compound; space group; case; functional; result
CuFe2O4; #91; (001) surface plane; ML-RPBE; E_ads(O) from RPBE 2.47 eV
Mn2Be6Zn3Pt; P-4m2; (101) surface; ML-DFT-r2SCAN; ΔE_ads(OH) at the r²SCAN level -1.73 eV
VNi3; #221; (111) surface plane; ML-DFT-r2SCAN; E_ads(F) from r2SCAN -1.43 eV
MgFe2P2; I4/mmm; (301) surface; ML-RPBE; E_ads(S) from RPBE -1.30 eV
ScInO3; #36; (100) surface plane; ML-RPBE; E_ads(O) from RPBE 2.94 eV
Sc3ZrC2NH2; #160; (11-20) surface plane; ML-RPBE; RPBE Ead(CH3) 0.11 eV
SrAu2Ge2; #139; (103) surface plane; ML-DFT-r2SCAN; E_ads(H) from r2SCAN 0.01 eV
Sc3Ni3Cu; #63; (021) surface plane; ML-RPBE; RPBE Ead(OOH) 1.62 eV
CoPt; #166; (01-15) surface plane; ML-DFT-r2SCAN; E_ads(O) from r2SCAN 0.15 eV
LiIr2Ge2; #139; (001) surface plane; an ML model of the study of adsorption in HSE06 (starting from r²SCAN's structures); CO adsorption energy (HSE06) -0.53 eV
Mg3Ta2W3Au4; #123; (102) surface plane; ML-RPBE; RPBE Ead(OH) -1.62 eV
TaReSi; #62; (210) surface plane; an ML model of the study of adsorption in HSE06+D4 (starting from r²SCAN's structures); E_ads(H) from HSE06+D4 -1.03 eV
Yb3Ir7B2; #194; (0001) surface plane; an ML model of the study of adsorption in HSE06+D4 (starting from r²SCAN's structures); E_ads(H) from HSE06+D4 -1.12 eV
Y(IO3)3; #14; (21-1) surface plane; an ML model of the study of adsorption in HSE06+D4 (starting from r²SCAN's structures); E_ads(H) from HSE06+D4 -0.08 eV
MgMn5Co3; #193; (11-22) surface plane; ML-RPBE; E_ads(H) from RPBE -0.57 eV
ErAlGe; #63; (221) surface plane; ML-RPBE; E_ads(N) from RPBE -0.75 eV
CuNaOS; P21/c; (100) surface; an ML model of the study of adsorption in HSE06+D4 (starting from r²SCAN's structures); energy of adsorption of CO from the D4-corrected HSE06 hybrid functional -0.46 eV
RuNiAl4; P4/mmm; (101) surface; ML-RPBE; E_ads(N) from RPBE -0.27 eV
NiPtSi; #189; (11-21) surface plane; ML-RPBE; RPBE Ead(CO) -1.51 eV
TaPt3; P21/m; (10-1) surface; ML-RPBE; E_ads(H) from RPBE -0.33 eV
IrInSn; P42/mmc; (212) surface; ML-RPBE; E_ads(N) from RPBE 1.06 eV
LaYAgAl; #99; (110) surface plane; an ML model of the study of adsorption in HSE06+D4 (starting from r²SCAN's structures); energy of adsorption of CO from the D4-corrected HSE06 hybrid functional -2.03 eV
Ba2Sn3Nb4O18; P21/c; (11-1) surface; an ML model of the study of adsorption in HSE06+D4 (starting from r²SCAN's structures); energy of adsorption of NH3 from the D4-corrected HSE06 hybrid functional -1.45 eV
ZrPdGa2; Cmcm; (001) surface; ML-DFT-r2SCAN; E_ads(S) from r2SCAN -2.32 eV